Surrogate-model predictions

PdCoO2 (01-15)/MgCu2 (111) junction / ML-estimated r²SCAN+rVV10 / work of separation (WoS) 3.27 J m⁻²
cubic CsPbBr3 (100)/Ba2ZnN2 (001) junction / ML-estimated r²SCAN+rVV10 / work of separation (WoS) 0.85 J m⁻²
NiTe2 (0001)/TbMg (100) junction / ML-estimated r²SCAN+rVV10 / work of separation (WoS) 2.66 J m⁻²
P4/nmm BiOBr(001) on P4/nmm NdOCl(001) / ML-estimated r²SCAN+rVV10 / work of separation (WoS) 0.53 J m⁻²
P-6m2 TaN(10-10) on Pm-3m RuAl(100) / ML-estimated r²SCAN+rVV10 / work of separation (WoS) 4.68 J m⁻²
BaSe (100)/AuI (001) junction / ML-estimated r²SCAN+rVV10 / work of separation (WoS) 0.25 J m⁻²
Ba (110) on top of TiO2 (101) (anatase type) / ML-estimated r²SCAN+rVV10 (remark: this method failed a lab check: a work of adhesion's change between two substrates) / interfacial cleavage energy 1.79 J m⁻²
TaO2 (100)/TiGa3 (001) junction / ML-estimated r²SCAN+rVV10 / work of separation (WoS) 1.8 J m⁻²
Zr2Si (101)/PtSb (10-11) junction / ML-estimated r²SCAN+rVV10 / work of separation (WoS) 3.39 J m⁻²
Ni3C (01-12)/GaBO3 (10-11) junction / ML-estimated r²SCAN+rVV10 (remark: this method failed a lab check: work of separation) / work of separation (WoS) 1.58 J m⁻²
FeSi (110)/Ba2ZrS4 (101) junction / ML-estimated r²SCAN+rVV10 / work of separation (WoS) 0.87 J m⁻²
P63/mcm Zr5Si3(10-11) on Pm-3m CuAu3(110) / ML-estimated r²SCAN+rVV10 / work of separation (WoS) 3.6 J m⁻²
P-3m1 MgO2H2(0001) on P63mc GaN(10-10) / ML-estimated r²SCAN+rVV10 / work of separation (WoS) 1.13 J m⁻²
P2/c InNbO4(110) on R-3 ZnTiO3(10-14) / ML-estimated r²SCAN+rVV10 / work of separation (WoS) 1.69 J m⁻²
Pm-3m FeRh(110) on F-43m InP(100) / ML-estimated r²SCAN+rVV10 (remark: this method failed a lab check: work of separation) / work of separation (WoS) 2.56 J m⁻²
MgAu (110)/Ho2O3 (110) junction / ML-estimated r²SCAN+rVV10 (remark: this method failed a lab check: work of separation) / work of separation (WoS) 1.22 J m⁻²